Surrogate-model predictions

Formula  Functional  Remark  Work of separation [J m-2]
Pa-3 CuS2(110) on R3m NiS(02-21)  ML-estimated r²SCAN+rVV10  -  1
orthorhombic BaAg2 (011)/rhombohedral Zr3O (11-23) stack  ML-estimated r²SCAN+rVV10  -  1.9
Pa-3 CuS2(100) on P63/mmc V2AlC(0001)  ML-estimated r²SCAN+rVV10  -  4.9
tetragonal LaCuOS (001)/tetragonal SrMoO4 (001) stack  ML-estimated r²SCAN+rVV10  -  0.8
rhombohedral Zr3O (0001)/tetragonal Ba2SnO4 (001) stack  ML-estimated r²SCAN+rVV10  this method failed a lab check: work of separation  1.2
hexagonal Tc (0001)/face-centered cubic Al (100) stack  ML-estimated r²SCAN+rVV10  -  4.2
hexagonal close-packed Lu (10-11)/rhombohedral KLaTe2 (10-11) stack  ML-estimated r²SCAN+rVV10  this method failed a lab check: work of separation  0.9
hexagonal ZnO (10-10)/tetragonal Ca4As2O (001) stack  ML-estimated r²SCAN+rVV10  -  1.3
hexagonal ScB2 (11-20)/hexagonal Tb (10-11) stack  ML-estimated r²SCAN+rVV10  -  3.1
P63/mmc AuSn(0001) on Pmmn Cu3Al(100)  ML-estimated r²SCAN+rVV10  -  2.1
cubic TiW (100) [bcc (100)]/inverse perovskite Ti3AlN (100) stack  ML-estimated r²SCAN+rVV10  -  3.3
delafossite PtCoO2 (0001)/CaCu5-type ThIr5 (0001) stack  ML-estimated r²SCAN+rVV10  -  5.8